* amorphous Ga0.7Hf0.3O1.65 on monolayer WSe2: ML-r2SCAN with hybrid band edges (remark: a learned potential made the glass; this method failed a lab check) conduction-edge offset (barrier for electrons) 0.11 eV
* Mg6As3P (Ia-3), (111) surface: ML-r2SCAN+rVV10 surface energy σ 0.73 J m-2
* zirconium (P6/mmm), isolated W solute atom: ML-DFT (r2SCAN) ΔH_sol (elemental solute reference) 1.32 eV
* CaTlO2Br (P2_1/m), (20-1) surface: ML-r2SCAN+rVV10 surface energy σ 0.52 J m-2
* non-crystalline Si29.3La9.3O39.3N22.1: ML-DFT (r2SCAN) (remark: a learned potential made the glass) predicted gap with tail states 3.30 eV
* Fm-3m LaN(100) on I4/mcm Ta2Ni(110): ML-r2SCAN+rVV10 (remark: this method failed a lab check) separation work 3.08 J m-2
* Cr3Al gate electrode on a-HfO2: ML-DFT (r2SCAN) (remark: a learned potential made the glass) work of adhesion W_ad for rigid separation 2.40 J m-2
* Cd0.25Mg0.75Se/Hg0.25Mg0.75Se on Zn0.5625Cd0.4375Se(110): ML-HSE06 with spin–orbit coupling (remark: this method failed a lab check) VBM of Cd0.25Mg0.75Se relative to Hg0.25Mg0.75Se -0.26 eV
* InAs covered by a-Zr0.8Sc0.2O1.9: ML-r2SCAN with hybrid band edges (remark: a learned potential made the glass; this method failed a lab check) conduction-edge offset (barrier for electrons) 2.96 eV
* Cu2SiS3 (010) (Cc)/CaPtF6 (11-20) (R-3) heterointerface: ML-r2SCAN+rVV10 with HSE06 band edges VBM of Cu2SiS3 relative to CaPtF6 2.98 eV
* Ru (0001) on a KBr (110) substrate: ML-r2SCAN+rVV10 with HSE06 band edges n-type SBH 2.08 eV
* InP/In0.375Al0.375Ga0.25As0.5Sb0.5 heterojunction on AlAs0.375Sb0.625(001): ML-HSE06 with spin–orbit coupling (remark: this method failed a lab check) CBM of In0.375Al0.375Ga0.25As0.5Sb0.5 relative to InP 0.35 eV
* Ga7InAs8 (F-43m), interstitial H: an ML model of the study of a defect (r2SCAN, against HSE06's band edges) (remark: further charges may be stable) defect formation energy E_f (E_F at midgap, most favorable chemical potentials) 1.98 eV
* CsCr6Sn5S18 (P-3m1): ML-r2SCAN+rVV10 ΔH_f -0.84 eV per atom
* amorphous C59H20Si12B9 at 2.623 g/cm³: ML-r2SCAN+rVV10 (remark: a learned potential made the glass) energy of formation ΔE_f 0.36 eV per atom
* β-Al0.5Ga1.5O3/β-Al1.5In0.5O3 on β-Al0.75In0.5Ga0.75O3(001): an ML model of a dielectric-dependent hybrid with spin–orbit coupling (remark: this method failed a lab check) VBM of β-Al0.5Ga1.5O3 relative to β-Al1.5In0.5O3 0.37 eV